At the ML-hybrid DFT (HSE06) level, a lithium-for-zinc substitution in Ca2CuZn2P3 (calcium copper zinc phosphide) (space group P63/mmc) (remark: further charges may be stable) shows a transition level above valence band (0/-1) of 0.03 eV.
At the ML-r2SCAN+rVV10 with HSE06 band edges level, F on Se's site in GeSe2 (space group Fdd2) (remark: further charges may be stable) shows a transition level above valence band (0/-1) of 1.43 eV.
According to ML-r2SCAN with HSE06 band edges, a vanadium-for-germanium substitution in GeSn2O4 (space group P42/mbc) (remark: further charges may be stable) has a transition level above valence band (0/-1) of 1.28 eV.
According to ML-r2SCAN with HSE06 band edges, a fluorine-site vacancy in ScF3 (scandium fluoride) (space group P-3c1) (remark: further charges may be stable) has a transition level above valence band (0/-1) of 8.28 eV.
According to ML-DD-RSH-CAM, a magnesium-for-gallium substitution in ordered Ga0.5Al0.5P (space group P-4m2) (remark: further charges may be stable) has a transition level above valence band (0/-1) of 0.06 eV.
At the ML-r2SCAN+rVV10 with HSE06 band edges level, a nitrogen-for-selenium substitution in Cs4VSe4 (cesium vanadium selenide) (space group P-421c) (remark: further charges may be stable) shows a transition level above valence band (0/-1) of 1.52 eV.
According to ML-hybrid DFT (HSE06), a dysprosium-site vacancy in half-Heusler DyPdBi (remark: further charges may be stable; 4f levels left out) has a transition level above valence band (0/-1) of 0.00 eV.
According to ML-r2SCAN with HSE06 band edges, an indium antisite on the silicon site in InSi4S (space group R-3m) (remark: further charges may be stable) has a transition level above valence band (0/-1) of 0.20 eV.
According to ML-hybrid DFT (HSE06), a nitrogen-for-tellurium substitution in ordered GeTe0.875S0.125 (space group R3m) (remark: further charges may be stable) has a transition level above valence band (0/-1) of 0.00 eV.
According to ML-r2SCAN with HSE06 band edges, In vacancy in InN (space group F-43m) (remark: further charges may be stable) has a transition level above valence band (0/-1) of 0.75 eV.
At the ML-r2SCAN with HSE06 band edges level, a sulfur antisite on the thallium site in TlGdS2 (thallium gadolinium sulfide) (space group R-3m) (remark: further charges may be stable) shows a transition level above valence band (0/-1) of 0.02 eV.
At the ML-DD-RSH-CAM level, a lithium-for-magnesium substitution in double perovskite La2MgMnO6 (remark: further charges may be stable) shows a transition level above valence band (0/-1) of 1.11 eV.
According to ML-r2SCAN with HSE06 band edges, a lithium-for-magnesium substitution in Ca3MgO4 (calcium magnesium oxide) (space group Cmmm) (remark: further charges may be stable) has a transition level above valence band (0/-1) of 0.82 eV.
At the ML-r2SCAN+rVV10 with HSE06 band edges level, a tantalum-for-molybdenum substitution in MoSe2 (molybdenum selenide) (space group R3m) (remark: further charges may be stable) shows a transition level above valence band (0/-1) of 0.06 eV.
At the ML-hybrid DFT (HSE06) level, a chromium-for-tin substitution in Ag2HgSnS4 (silver mercury tin sulfide) (space group I-4) (remark: further charges may be stable) shows a transition level above valence band (0/-1) of 0.78 eV.
According to ML-r2SCAN with HSE06 band edges, a phosphorus antisite on the vanadium site in VO(PO4) (space group R-3) (remark: further charges may be stable) has a transition level above valence band (0/-1) of 2.78 eV.